CoMnSc2Ge2 (space group Ibam); ML-r2SCAN meta-GGA; shear modulus 66 GPa
CoPt4RhFe2 (space group P4mm); ML-r2SCAN meta-GGA; predicted band gap 0.00 eV
Ge4TeS3 (space group P-1), pair of S_Te and Te_S antisite defects, charge: 0; ML-r2SCAN+rVV10; energy to exchange two nearby atoms -0.13 eV
yttrium aluminium monoclinic (Y4Al2O9), substitutional zirconium impurity at the yttrium site (ZrY), at the allowed chemical potentials that minimize its formation energy; ML-r2SCAN with HSE06 band edges (remark: further charges may be stable); formation energy with Fermi level in mid gap -1.01 eV
Y2SrSi2O7F2 (space group P-1); ML-r2SCAN meta-GGA (remark: without LO-TO splitting); highest zone-center phonon frequency 1027 cm⁻¹
ZrHfAsP (space group P-3m1); ML-r2SCAN meta-GGA; plasma frequency 2.81 eV
AlZnCa3CO2N (space group R3m), (11-20) surface; ML-r2SCAN meta-GGA; surface energy 1.27 J/m²
Zr2SC (space group P6_3/mmc); ML-r2SCAN, quasi-harmonic to first order; mean linear thermal expansion at 300 K by r2SCAN 6.7 10⁻⁶/K